Approximate values from a learned model (not calculations):

[ML-DFT-r2SCAN] MgCu2GeSe4 [I-42m], at 300 K: frequency below which phonons contribute 90% of κ_L = 73.8 cm^-1
[ML-DFT-r2SCAN] SnBa2O2Se2 [I4/mmm], at 300 K: frequency below which phonons contribute 90% of κ_L = 157 cm^-1